# Learned estimates of DFT results for known or invented materials (not simulated directly)

Al12Li4Mo3O29 [P21/c], one aluminum and one molybdenum atom with their lattice sites swapped, charge: 0 / ML-r²SCAN / energy to exchange two nearby atoms 1.5 eV
Fe2Si2Zr [I4/mmm], one iron and one silicon atom with their lattice sites swapped, charge: 0 / ML-r²SCAN / energy to exchange two nearby atoms 2.4 eV
Ag2Au3Ca5La5Si15 [I4/mmm], one silicon and one gold atom with their lattice sites swapped, charge: 0 / ML-r²SCAN / energy to exchange two nearby atoms 0.4 eV
SrGa2Ta2O9 [Cmc21], Ga and Sr on each other's sites, charge: 0 / ML-r²SCAN / energy to exchange two nearby atoms 3.7 eV